Values estimated by a neural network for possibly hypothetical materials (not calculations).

In₄MgNiPd₃Zn (Cmmm, orthorhombic) by ML-r²SCAN (remark: probably metallic, and in good metals electrons carry most of the heat) -> minimum lattice thermal conductivity 0.673 W/(m K)
Cu₂O₂₄P₈RaSr (C2/c, monoclinic) by ML-r²SCAN -> minimum lattice thermal conductivity 1.02 W/(m K)
La₄Zr (Cmce, orthorhombic) by ML-r2SCAN+rVV10 (remark: probably metallic, and in good metals electrons carry most of the heat) -> minimum lattice thermal conductivity 0.319 W/(m K)
TiV₄Zr (I-4m2, tetragonal) by ML-r²SCAN (remark: probably metallic, and in good metals electrons carry most of the heat) -> minimum lattice thermal conductivity 0.652 W/(m K)